Predictions of a model fitted to DFT (not calculations):

formula	method	remark	material density [g/cm³]
amorphous Hf0.45Si0.44Al0.11O1.945	ML-r2SCAN+rVV10	a learned potential made the glass	5.5
amorphous La60W40 oxynitride with 44% N	ML-r2SCAN+rVV10	a learned potential made the glass	6.9
amorphous Hf0.63Si0.22B0.15O1.925	ML-r2SCAN+rVV10	a learned potential made the glass	6.8
amorphous Al0.71B0.22Te0.07	ML-r2SCAN	a learned potential made the glass	3.6
amorphous Fe0.75Sc0.11B0.14	ML-r2SCAN	a learned potential made the glass	6.6
amorphous Ge29S40Se31	ML-r2SCAN+rVV10	a learned potential made the glass	3.3
amorphous zirconium lanthanum oxynitride (La/(Zr+La) = 0.2, N/(N+O) = 0.2)	ML-r2SCAN+rVV10	a learned potential made the glass	5.7
amorphous Zr63Mg17Hf11Ta9 oxide	ML-r2SCAN+rVV10	a learned potential made the glass	6.0